# Predictions of a model fitted to DFT (not simulated directly)

Crystal; Symmetry; Case; Method; Remark; Result
rhombohedral Rb3Ca3Tl5CdBr16; R-3m, No. 166; -; ML-r2SCAN+rVV10; -; valence-band hole effective mass 3.08 m_0
orthorhombic KNpO2(CO3); Pmn21, No. 31; -; ML-r2SCAN and HSE06; -; total (electronic + ionic) dielectric constant 6.9
hexagonal N2GaC(10-10) surface; P63/mmc, No. 194; -; ML-DFT (r2SCAN); -; H2O adsorption energy using the regularized-restored SCAN (r²SCAN) functional -0.82 eV
PbSn0.5Ti0.5O3/KTa0.25Nb0.75O3 on KNbO3(001); -; -; an ML model of a dielectric-dependent hybrid with spin–orbit coupling; this method failed a lab check; conduction band offset ΔE_c (positive if lower in PbSn0.5Ti0.5O3) -0.88 eV
cubic Cu2Si3O8; P4332, No. 212; -; ML-HSE06, on the structure from r2SCAN; -; ε_∞ (HSE06) 3.12
Hf9Zr6Sc10In3Ag2; Cmcm; (010) surface; ML-DFT (r2SCAN); -; work function Φ 3.54 eV
amorphous Al73La27 oxide; -; -; ML-r2SCAN with HSE06's shift; "a learned potential made the glass; this method failed a lab check"; estimated band gap energy by the Tauc method 6.09 eV
AlN(0001)–ScAg4 interface; -; -; ML-r2SCAN with HSE06 band edges; this method failed a lab check; n-type Schottky barrier 2.59 eV
hexagonal TiGe2O4; P63/m, No. 176; -; ML-DFT (r2SCAN); -; valence-band hole effective mass 1.19 m_0
gudmundite (FeSbS); -; -; ML-DFT (r2SCAN); -; high-frequency dielectric constant ε_∞ (r2SCAN) 22.6
Cs2LiGaP2; Ibam; temperature: 300; ML-r2SCAN+rVV10; -; r2SCAN-BTE orientationally averaged lattice thermal conductivity at 300 K in the isotopically pure limit 2.26 W/(m K)
a-B2O3-SiO2-Ta2O5 (molar ratio 40.3:56.1:3.6); -; -; ML-r2SCAN+rVV10; a learned potential made the glass; formation energy -2.75 eV per atom
I4/mcm Zr2Ni(110) on Fddd Sc2Se3(111); -; -; ML-r2SCAN+rVV10 with HSE06 band edges; this method failed a lab check; n-type Schottky barrier 0.14 eV
TiVMo; Imma; (031) surface; ML-DFT (r2SCAN); -; work function Φ 3.77 eV
a-SiO2-HfO2 (31 mol% HfO2, balance SiO2); -; -; ML-r2SCAN+rVV10; a learned potential made the glass; formation energy -3.16 eV per atom
La8YAl7O24; P-1; (100) surface; ML-DFT (r2SCAN); -; VBM depth below vacuum 6.09 eV
amorphous La0.6Ga0.4O1.29N0.14 on 4H-SiC; -; -; ML-r2SCAN with hybrid band edges; "a learned potential made the glass; this method failed a lab check"; conduction band offset (La0.6Ga0.4O1.29N0.14 relative to 4H-SiC) 0.11 eV
Ir(111) on Ti-terminated Ti5Si3(0001) (Mn5Si3 structure); -; -; ML-r2SCAN+rVV10; this method failed a lab check; work of separation (WoS) 5.09 J/m2
Pb3Se2S; Pnma; (201) surface; ML-r2SCAN+rVV10; -; VBM depth below vacuum 4.67 eV
rhombohedral silver zirconium sulfide (AgZrS2); R-3m, No. 166; (01-12)-oriented surface; ML-DFT (r2SCAN); -; surface energy γ 0.35 J/m2
Zn2Sn2Sb3P; C2; O on P's site; ML-hybrid DFT (HSE06); further charges may be stable; acceptor level (1−/0) above E_v 0.15 eV
Sc3HfTe4; Cmmm; -; ML-DFT (r2SCAN); -; shear elastic modulus 31.2 GPa
Mg3Sc21Al7ZnGa16; P-3m1; (01-12) surface; ML-DFT (r2SCAN); -; surface energy γ 1.38 J/m2
MnRhNi2; P4/mmm; -; ML-DFT (r2SCAN); -; ω_p 5.56 eV